A fitted model's guesses for materials that may not exist (not simulated directly).

[ML-DFT (r2SCAN)] tetragonal Al8Nb in I4/mmm: colour parameter L* = 87.2
[ML-DFT (r2SCAN)] AuNiSn2 in Cmcm: colour parameter L* = 83.2
[ML-DFT (r2SCAN)] tetragonal Si2Sn3Ge5Pd5 in P4/nmm: colour parameter L* = 84.8
[ML-r²SCAN+rVV10] La3YSb2 in Immm: colour parameter L* = 67.5